Surrogate-model predictions

hexagonal Ti3Se4(10-10) on a tetragonal CdZnTe2(112) [zincblende (110)] substrate by surrogate r²SCAN+rVV10 (remark: this method failed a lab check: work of separation) => W_sep 0.69 J m-2
Cmcm TiSi2(010) on P63/mmc Co(0001) by surrogate r²SCAN+rVV10 => W_sep 4.56 J m-2
hexagonal TaSi2(10-11) on a fcc Pb(100) substrate by surrogate r²SCAN+rVV10 => W_sep 1.54 J m-2
R-3m Ba2NF(01-12) on P-3m1 La2O2S(0001) by surrogate r²SCAN+rVV10 => W_sep 0.35 J m-2
TaN(10-10) [P-62m] on a zinc-blende AlSb(111)B substrate by surrogate r²SCAN+rVV10 (remark: this method failed a lab check: work of separation) => W_sep 2.24 J m-2
I4/mcm RbN3(001) on Fm-3m PbS(100) by surrogate r²SCAN+rVV10 => W_sep 0.33 J m-2
orthorhombic Ru5Si3(100) on an orthorhombic Sr2Si(001) substrate by surrogate r²SCAN+rVV10 (remark: this method failed a lab check: work of separation) => W_sep 2.54 J m-2
hexagonal Mg(0001) on an orthorhombic ThS2(001) substrate by surrogate r²SCAN+rVV10 (remark: this method failed a lab check: work of separation) => W_sep 0.84 J m-2
tetragonal Ta2Si(101) on a kagome CoSn(20-21) substrate by surrogate r²SCAN+rVV10 => W_sep 3.53 J m-2
trigonal Ni2In3(0001) on a cubic Nb3Sn(100) substrate by surrogate r²SCAN+rVV10 => W_sep 2.86 J m-2
P63/m Ti3Se4(10-10) on Im-3m Cr(110) by surrogate r²SCAN+rVV10 => W_sep 2.03 J m-2
δ-NbN(100) on a rhombohedral BiFeO3(11-20) substrate by surrogate r²SCAN+rVV10 (remark: this method failed a lab check: work of separation) => W_sep 2.15 J m-2
hexagonal Ti2GaC(0001) on a tetragonal BaS3(100) substrate by surrogate r²SCAN+rVV10 (remark: this method failed a lab check: work of separation) => W_sep 4.26 J m-2
cubic BaNbO3(100) on a tetragonal Ca4As2O(001) substrate by surrogate r²SCAN+rVV10 (remark: this method failed a lab check: work of separation) => W_sep 1.11 J m-2
tetragonal BaWO4(001) on a trigonal CaMg2Bi2(0001) substrate by surrogate r²SCAN+rVV10 => W_sep 0.7 J m-2
MoSi2(101)–La(001) interface by surrogate r²SCAN+rVV10 (remark: this method has passed no lab check, and failed one on pairs that react) => W_sep 2.99 J m-2
A15 Nb3Te(111) on a B2 TiRe(111) substrate by surrogate r²SCAN+rVV10 => W_sep 6.23 J m-2
fcc Co(110) on a tetragonal BaWO4(101) substrate by surrogate r²SCAN+rVV10 (remark: this method failed a lab check: work of separation) => W_sep 0.69 J m-2
Fm-3m Pd(111) on P6/mmm SrPd5(10-10) by surrogate r²SCAN+rVV10 => W_sep 2.93 J m-2
orthorhombic Hf3AlN(001) on a tetragonal Mo5Si3(101) substrate by surrogate r²SCAN+rVV10 => W_sep 4.27 J m-2
hexagonal Ru(0001) on an α-Ga(001) substrate by surrogate r²SCAN+rVV10 => W_sep 3.54 J m-2
tetragonal Mo3B2(100) on a hexagonal K3Sb(10-10) substrate by surrogate r²SCAN+rVV10 (remark: this method failed a lab check: work of separation) => W_sep 1.14 J m-2
hexagonal PdTe(10-10) on a MAX-phase Zr2InN(0001) substrate by surrogate r²SCAN+rVV10 => W_sep 3.29 J m-2
F-43m SiC(110) on P42/mnm MgF2(110) by surrogate r²SCAN+rVV10 => W_sep 1.32 J m-2
orthorhombic NiGe(001) on a cubic LaTe(100) substrate by surrogate r²SCAN+rVV10 => W_sep 1.62 J m-2
bcc Ta(110) on an orthorhombic CaAg(010) substrate by surrogate r²SCAN+rVV10 => W_sep 2.05 J m-2
cubic TiW(100) [bcc (100)] on a hexagonal LiPd(0001) substrate by surrogate r²SCAN+rVV10 => W_sep 3.93 J m-2
Sr-terminated SrHfO3(010)–CoAl(110) interface by surrogate r²SCAN+rVV10 (remark: this method failed a lab check: a work of adhesion's change between two substrates) => W_sep 0.95 J m-2
Pnnm Pd2B(101) on Fm-3m K2Se(110) by surrogate r²SCAN+rVV10 (remark: this method failed a lab check: work of separation) => W_sep 0.94 J m-2
orthorhombic Y3Ge4(001) on a fluorite-type PrH2(110) substrate by surrogate r²SCAN+rVV10 => W_sep 1.66 J m-2
monoclinic TaAs2(20-1) on an orthorhombic GeS(100) substrate by surrogate r²SCAN+rVV10 (remark: this method failed a lab check: work of separation) => W_sep 0.55 J m-2
hexagonal Co(10-11) on a tetragonal TiAl3(001) substrate by surrogate r²SCAN+rVV10 => W_sep 4.2 J m-2